Machine-learning estimates, not calculations

cubic BN, complex of Sr replacing a B atom and an Y_B substitution; estimated HSE06 (remark: shallow levels aren't counted); ε(+2/+1) referenced to the valence band edge 0.15 eV
α-Al2O3 (R-3c), one Ag atom in place of a host Al atom immediately neighbouring the Cu interstitial; ML-estimated HSE06 (remark: shallow levels aren't counted); transition level for +1/0 relative to the VBM 1.72 eV